# A fitted model's guesses for possibly hypothetical materials (not simulated directly)

NbN–InP(110) interface / ML-r2SCAN meta-GGA / energy per unit interface area: 0.72 J m-2